# Neural-network predictions for real and hypothetical materials

1. I4mm Pb2ZrTiO6(110) [perovskite (100)] on P-4m2 Si3Ge(110) [diamond structure (100)]: ML-r2SCAN+rVV10 with HSE06 band edges valence band discontinuity ΔEv (positive if higher in Pb₂ZrTiO₆) -2.48 eV
2. CaIn2As2 in P2/m, neutral Ca vacancy, Ca-rich: ML-r2SCAN+rVV10 formation enthalpy 3.55 eV
3. La₀.₅Bi₀.₅Sc₀.₇₅In₀.₂₅O₃/potassium niobate, coherently strained to (001)-oriented KTa₀.₇₅Nb₀.₂₅O₃: an ML model of a dielectric-dependent hybrid + SOC (remark: this method failed a lab check) conduction band discontinuity ΔEc (positive if higher in KNbO₃) -1.79 eV
4. Rb2LiVO4 in C2/m: ML-r2SCAN high-frequency dielectric constant ε∞ (r2SCAN) 2.76
5. Al₀.₀₆₂₅Ga₀.₉₃₇₅As₀.₅Sb₀.₅/In₀.₂₅Al₀.₂₅Ga₀.₅As, coherently strained to (001)-oriented GaAs: ML-HSE06 + SOC (remark: this method failed a lab check) valence band discontinuity ΔEv (positive if higher in Al₀.₀₆₂₅Ga₀.₉₃₇₅As₀.₅Sb₀.₅) 0.66 eV
6. V in the Co matrix (T = 700 K): ML-r2SCAN free energy of solute segregation to grain boundaries -0.18 eV
7. Ir₂FeScLa in I-4m2: ML-r2SCAN plasma frequency 2.71 eV
8. Pt3InGe5 in Pmmm: ML-r2SCAN plasma frequency 4.58 eV
9. Ce10O13 in C2/m, (10-2) surface: ML-r2SCAN E_vac − EF 2.29 eV
10. amorphous Ge26Se53Te21: ML-r2SCAN+rVV10 (remark: a learned potential made the glass) Young's modulus (Y) 15.5 GPa
11. interface between MoNi₃ and cadmium telluride (001): ML-r2SCAN with HSE06 band edges (remark: this method failed a lab check) Schottky barrier height for electrons 0.50 eV
12. PtNiCa₂As₂ in Pmc2₁: ML-r2SCAN bulk modulus K 85 GPa